Surrogate-model predictions

crystal, method, ideal work of separation (W_sep) [J/m^2]
P6/mmm YCo5(10-10) on Im-3m Ta(110), estimated r2SCAN+rVV10, 4.97